Surrogate-model predictions

Crystal  Method  Remark  Work of separation [J/m²]
Zr₂Ni(101) deposited on BaAl₂Te₄(100)  ML-estimated r²SCAN+rVV10  this method failed a lab check: work of separation  1.9
indium(I) iodide (010) deposited on germanium(111)  ML-estimated r²SCAN+rVV10  -  0.77
titanium diboride (101̄2) deposited on copper(111)  ML-estimated r²SCAN+rVV10  -  3.29
P63/mmc Nb2GaC(0001) on P42/n Hf3Ge(100)  ML-estimated r²SCAN+rVV10  -  4.07
vanadium(100) deposited on SrAs(101̄0)  ML-estimated r²SCAN+rVV10  this method failed a lab check: work of separation  2.03
F-43m SiC(110) on Pnma LaGaO3(100)  ML-estimated r²SCAN+rVV10  -  3.48
Fm-3m Cu(100) on I41md TaP(001)  ML-estimated r²SCAN+rVV10  -  4.11
SrZnF₄(101) deposited on strontium bismuth tantalate (110)  ML-estimated r²SCAN+rVV10  -  1.41
Hf₃Si₂(110) deposited on aluminum(100)  ML-estimated r²SCAN+rVV10  -  3.6
Fm-3m Co2FeAl(111) on Pnma NiGe(011)  ML-estimated r²SCAN+rVV10  -  3.42
ZrMo₂(100) deposited on gold(100)  ML-estimated r²SCAN+rVV10  -  4.08
niobium digermanide (101̄1) deposited on platinum manganese (110)  ML-estimated r²SCAN+rVV10  -  2.98
P-3m1 ZrTe2(0001) on P21/m TaS3(10-2)  ML-estimated r²SCAN+rVV10  -  0.2
YbIn(100) deposited on ScPt₃(100)  ML-estimated r²SCAN+rVV10  -  3.57
Y₄C₅(110) deposited on rhodium(100)  ML-estimated r²SCAN+rVV10  -  3.71
titanium aluminide (101) on quartz-structured germanium dioxide (0001)  ML-estimated r²SCAN+rVV10  this method failed a lab check: a work of adhesion's change between two substrates  1.34
calcium(001) on MoN-terminated molybdenum mononitride (112̄0)  ML-estimated r²SCAN+rVV10  this method has passed no lab check, and failed one on pairs that react  2.14
Fm-3m Al(111) on Fm-3m Ca(110)  ML-estimated r²SCAN+rVV10  -  1.42
titanium aluminide (101) on niobium disilicide (0001)  ML-estimated r²SCAN+rVV10  this method has passed no lab check, and failed one on pairs that react  4.11
Ag₃Sn(001) deposited on scandium arsenide (100)  ML-estimated r²SCAN+rVV10  -  0.99
Ta₂AlC(0001) deposited on SrMg₂As₂(101̄1)  ML-estimated r²SCAN+rVV10  this method failed a lab check: work of separation  1.74
strontium(101̄0) deposited on PtCoO₂(112̄0)  ML-estimated r²SCAN+rVV10  -  2.63
F-43m GaN(100) on I4/mmm SnF4(001)  ML-estimated r²SCAN+rVV10  -  0.86
nickel subsulfide (101̄1) deposited on Sr₃As₄(110)  ML-estimated r²SCAN+rVV10  this method failed a lab check: work of separation  1.04